formula; symmetry; system; method; remark; result
junction between Al₀.₃₁₂₅In₀.₆₈₇₅As and AlSb₀.₈₇₅P₀.₁₂₅ on InAs₀.₃₇₅P₀.₆₂₅(001); -; -; ML-HSE06+SOC; this method failed a lab check; band offset CBM(AlP₀.₁₂₅Sb₀.₈₇₅) − CBM(In₀.₆₈₇₅Al₀.₃₁₂₅As) 0.74 eV
Lu₄Hf₃O₁₂; P1̄, triclinic; point defect Fe_Hf; ML-r²SCAN with HSE06 band edges; further charges may be stable; donor level (+/0) above Ev 1.22 eV
LaMg7SbRh6; I4mm; (001) surface; an ML model of the study of adsorption in HSE06+D4 (starting from r²SCAN+rVV10's structures); -; S* adsorption energy ΔE_ads (hybrid DFT, HSE06+D4) -2.30 eV
Sb; R3̄m, rhombohedral; isolated Ti impurity; ML-r²SCAN+rVV10; -; E_sol relative to the pure solute element 0.70 eV
Zr₆ON; R32, rhombohedral; neutral point defect V_N, N-rich; ML-DFT-r2SCAN; -; formation energy 4.10 eV
Cu3Au(111) on WO3(001) (monoclinic tungsten trioxide structure); -; -; ML-r²SCAN+rVV10; this method failed a lab check; interfacial cleavage energy 0.73 J m⁻²
non-crystalline Ga₀.₅₁Zr₀.₄₉O₀.₇₃₂N₀.₆₇₅; -; -; ML-r²SCAN+rVV10; a learned potential made the glass; per-atom formation energy -1.99 eV atom⁻¹
IrSr/a-Al₂O₃ stack; -; -; ML-DFT-r2SCAN; "a learned potential made the glass; this method failed a lab check"; effective metal work function 3.29 eV
Nb₄InSnBi₂Rh₄; I4̄2d, tetragonal; -; ML-DFT-r2SCAN; -; estimated energy gap 0.45 eV
non-crystalline 67.5SiO₂–21.9La₂O₃–10.6B₂O₃ (mol%); -; -; ML-r²SCAN+rVV10; a learned potential made the glass; volumetric mass density 3.89 g/cm^3
junction between β-Ga₁.₅Al₀.₅O₃ and β-Ga₀.₇₅Al₁.₂₅O₃ on β-Al₀.₅In₀.₂₅Ga₁.₂₅O₃(010); -; -; an ML model of a dielectric-dependent hybrid+SOC; this method failed a lab check; band offset VBM(β-Al₀.₅Ga₁.₅O₃) − VBM(β-Al₁.₂₅Ga₀.₇₅O₃) 0.15 eV
(31̄2̄1) TiNb₆ surface; R3̄, rhombohedral; -; ML-DFT-r2SCAN; -; work function φ 3.86 eV
Hf2Nb4V3C6; I41/amd; -; ML-DFT-PBEsol; -; G-modulus 152 GPa
GaSe monolayer/As(0001) interface; -; -; ML-r²SCAN+rVV10 with HSE06 band edges; this method failed a lab check; ΦBn 0.97 eV
Cu(Sn) alloy at 400 K; -; -; ML-DFT-r2SCAN; -; free energy of grain boundary segregation -0.63 eV
(102) Cs₂AlIn₁₀Ag surface; P4/nmm, tetragonal; -; ML-DFT-r2SCAN; -; work function φ 3.40 eV
non-crystalline 65SiO₂–23MgO–12TiO₂ (mol%); -; -; ML-r²SCAN with HSE06's shift; "a learned potential made the glass; this method failed a lab check"; estimated Tauc-plot optical bandgap 4.58 eV
La₂MoO₆; R3̄, rhombohedral; interchange of one Mo atom and one La atom, charge: 0; ML-DFT-r2SCAN; -; site-exchange energy for two neighboring atoms 3.38 eV
VB/AlSb(001) stack; -; -; ML-DFT-r2SCAN; -; interface energy per unit area 2.14 J m⁻²
(301) Mg₂GeSiBN₅ surface; C2, monoclinic; -; ML-DFT-r2SCAN; -; surface energy σ 1.83 J m⁻²
Ba(O₂)₂; P4₂/mnm, tetragonal; -; ML-DFT-r2SCAN; -; G-modulus 15.5 GPa
Zn2Nb2Se5; P1; -; ML-r²SCAN+rVV10; -; bulk elastic modulus 62 GPa
LiAlO2; I-42d; interstitial Al; ML-r²SCAN with HSE06 band edges; further charges may be stable; acceptor ionization energy (0/−) 6.58 eV
monolayer arsenene on CoSi2(111); -; -; ML-r²SCAN+rVV10 with HSE06 band edges; this method failed a lab check; ΦBn 0.83 eV